Estimated by a model fitted to DFT

| Crystal | Symmetry | System | Method | Remark | Result |
|---|---|---|---|---|---|
| β-Ga2O3 | - | interstitial Be next to interstitial Fe | surrogate HSE06 | - | energy gain upon Be_i(+2) + Fe_i(+1) → Be_i–Fe_i(+3) -0.71 eV |
| zinc-blende ZnS | - | nearest-neighbour pair of the H_i defect and the Cu_i defect | ML-predicted HSE06 | - | binding energy of the pair in charge state 0 1.2 eV |
| monoclinic HfO2 | P21/c | Te occupying one O site and Sc occupying one Hf site on neighbouring sites | surrogate HSE06 | shallow levels aren't counted | ε(+3/+1) above the valence band maximum 1.61 eV |
| silicon | - | Pd on the Si site next to a Li_i interstitial | ML-estimated HSE06 | - | binding energy (positive if they attract) (between neutral defects) 0.97 eV |
| zinc-blende CdTe | F-43m | P in place of one Te atom beside a Nb_Cd substitution | ML-HSE06 | - | E_B (neutral) 1.88 eV |
| MoS2 | P63/mmc | interstitial Cl atoms in the +1 charge state, bulk 2H | estimated r2SCAN | - | diffusion barrier 0.72 eV |
| wurtzite BeO | - | S on the O site beside substitutional Lu on the Be sublattice | ML-HSE06 | - | binding energy (positive if they attract) (Lu_Be(+1) + S_O(0) → Lu_Be–S_O(+1)) 0.42 eV |
| ZnO | P63mc | yttrium migration by the vacancy mechanism, wurtzite, on Zn's site, paired with a vacancy of Zn, charge -1 | estimated r2SCAN | - | migration barrier 1.32 eV |